Estimates, from a fitted model

Table. ML-estimated low-frequency dielectric constant.
Cs2C12ON18H6 = 4.95
Cr0.67Ir0.33O2 = 18.8
thulium tantalum sulfide TmTaS$_{4}$ = 18.0
Ca3ScRhSe6 = 15.5
Mg3(AsO4)2 = 6.7
tantalum tin bromide Ta$_{3}$SnBr$_{17}$ = 8.0
FeSr$_{2}$Ge$_{2}$O$_{7}$ = 9.5
Cu2MnO3 = 13.3
K$_{4}$SC$_{3}$O$_{11}$ = 5.6
barium ytterbium aluminum oxide Ba$_{2}$YbAlO$_{5}$ = 16.7
holmium indium oxide Ho$_{0.25}$In$_{0.75}$O$_{0.96}$ = 16.1
K0.95Rb0.05MnF3 = 8.2
Li$_{9}$Dy$_{6}$BH$_{4}$O$_{17}$ = 13.7
BeAlCO$_{4}$(OH) [P2$_{1}$/c, monoclinic] = 5.9
Ni$_{2}$Ge$_{3}$B$_{2}$Se$_{6}$O$_{23}$ = 7.7
LaGeS$_{3}$ = 14.3
MoV$_{2}$Mn$_{6}$K$_{18}$O$_{23}$ = 9.0
zirconium cobalt oxide ZrCoO$_{3}$ = 18.3
MgBa$_{3}$SeS$_{7}$ = 10.1
ScOI = 11.1
Ga2CoP3 = 18.3
potassium indium bromide KIn$_{2}$Br$_{7}$ = 7.3
Cu1.91Bi0.09O = 8.4
BiV$_{3}$Sr$_{3}$O$_{12}$ = 14.6